At the ML-r²SCAN+rVV10 level, TiTc(110) [Pm-3m] deposited on TlBiTe$_{2}$(10-14) [R-3m] (remark: this method failed a lab check) shows an interfacial work of separation of 2.38 J/m2.
At the ML-r²SCAN+rVV10 level, SrZn11As2Sb6 [P21/m] shows a formation enthalpy of -0.23 eV atom⁻¹.
According to ML-r²SCAN+U, GaFeSbAs$_{4}$SeO$_{4}$ [Cmmm, orthorhombic] (300 K) has a lattice thermal conductivity without isotope scattering of 3.6 W m⁻¹ K⁻¹.
According to ML-r²SCAN+U, Ca$_{4}$MgNiO$_{6}$ [P-3m1, trigonal] has a bulk modulus of 135 GPa.
At the ML-r2SCAN level, Fr$_{2}$BaAm$_{2}$O$_{7}$ [I4/mmm, tetragonal] shows a shear elastic modulus of 32.5 GPa.
According to ML-r²SCAN+rVV10, CdZnSiSb2Te [P3m1] has a shear elastic modulus of 22.3 GPa.
According to ML-r²SCAN+U, Mn$_{2}$(SO$_{4}$)(OH)$_{2}$ [P-1, triclinic] (remark: without LO-TO splitting) has a top zone-centre optical mode of 3737 cm^-1.
At the ML-r2SCAN level, the interface between crystalline Mo$_{3}$VC$_{4}$ and amorphous HfO$_{2}$ (remark: a learned potential made the glass) shows an ideal work of separation with unrelaxed surfaces of 1.27 J/m2.
At the ML-r²SCAN+rVV10 level, a two-layer SiS$_{2}$ slab (remark: this method failed a lab check) shows a work of adhesion of 0.232 J/m2.
According to ML-r²SCAN+rVV10, a-Si–B–Na–O (19.2 at.% Si, 13.5 at.% B, 5.8 at.% Na and 61.5 at.% O) (remark: a learned potential made the glass) has a modulus of elasticity in tension of 44.1 GPa.
At the ML-r2SCAN level, the (201) surface of Y4Bi3Se [Cmmm] shows a work function of 3.46 eV.
According to ML-r2SCAN, the (0001) surface of MgBe2N2 [P-3m1] (from the bulk band edges) has an ionisation energy of 4.41 eV.
At the ML-r²SCAN+rVV10 level, Ni(111) deposited on Ti$_{5}$Si$_{3}$(10−10) (remark: this method failed a lab check) shows an interfacial work of separation of 4.54 J/m2.
At the ML-r2SCAN level, NaAl$_{4}$O$_{5}$(OH)$_{3}$ [Pm, monoclinic] shows a predicted energy gap of 6.32 eV.
At the ML-r²SCAN+rVV10 with HSE06 band edges level, ScAlO$_{3}$(100) [Pnma] contacted by YGa$_{2}$(0001) [P6/mmm] (remark: this method failed a lab check) shows an n-type Schottky barrier of 1.70 eV.
According to ML-r²SCAN+rVV10, the (0001) Li$_{3}$In$_{3}$Se$_{8}$ surface [R-3m, rhombohedral] has a work function of 6.08 eV.